Provenance: each value below was estimated by a machine-learned model emulating the named method, and none was calculated or measured. Some random noise has been added.

Our ML-estimated HSE06 estimate of the association energy (energy released on pairing, with all species neutral) for a single Pt atom replacing Ce and substitutional C on the O site on neighbouring sites in fluorite CeO2 is about 3.4 eV.
Turning to tetragonal SrTiO3 containing substitutional P on the Sr site and the Si-on-O substitution as nearest neighbours, the ML-estimated HSE06 neutral-state binding energy amounts to about 3.5 eV.
With exchange and correlation described by ML-estimated HSE06, the interstitial detachment energy (cost of moving the added interstitial far from the cluster, all species neutral) for the defect in silicon made by adding the Cl_i defect to a vacant site bordered by two Ga in substitutional positions is about 4.66 eV.
ML-estimated r2SCAN+rVV10 puts the relaxed work of separation for a film of Cr(110) on SiO2(101) (α-cristobalite structure) with P at 8.2 atoms per nm² at the interface (remark: this method failed a lab check: a work of adhesion's change between two substrates) at 0.47 J/m².
Note on a defect pair in rock-salt MgO with S at a site normally held by O next to the Li-on-Mg substitution: pair binding strength (energy by which the neutral pair lies below its separate neutral constituents) with ML-estimated HSE06 is 1.3 eV.
When O at a site normally held by S adjacent to Na at an interstitial site in bulk 2H-MoS2 is treated with ML-estimated HSE06, the defect binding energy (pair and separate parts all uncharged, positive means bound) is 1.1 eV.
We consider Sb(0001) deposited over 0.83 ML of S on Mo-ended A15-type Mo3Si(001) (remark: this method has passed no lab check, and failed one on pairs that react), for which the ML-estimated r2SCAN+rVV10 relaxed separation work is 0.4 J/m².
Next is the complex formed when one Ta atom in an interstitial position joins a cluster of two N substituted next to a vacancy in Si (Fd-3m), where ML-estimated HSE06 puts the capture energy (drop in energy on adding one neutral interstitial to the neutral cluster) at 2.8 eV.
We consider zinc-blende ZnTe containing one As atom in place of a host Te atom and the Hf_Zn substitutional defect as nearest neighbours, for which the ML-estimated HSE06 defect binding energy (pair and separate parts all uncharged, positive means bound) is 2.11 eV.
The table lists the ML-estimated r2SCAN interface segregation energy (lowest-energy interface site minus semiconductor bulk site) for Ti at an interstitial site at the interface between Pd5B2 and Ge(111) (remark: an idealized interface) as about -1.8 eV.
For the interface between Sc(0001) and CrB-type VB(111) containing 6.9 atoms of B per square nanometre (remark: not checked against measurements), we find the ML-estimated r2SCAN work of adhesion (energy per area to part the interface into relaxed surfaces, leaving the impurity where the energy is lower) to be 3.8 J/m2.
ML-estimated r2SCAN puts the segregation energy (dopant energy at the best interface site minus that inside the semiconductor) for interstitial Zn at the interface that Si(111) forms with YGa (remark: an idealized interface) at -3.78 eV.
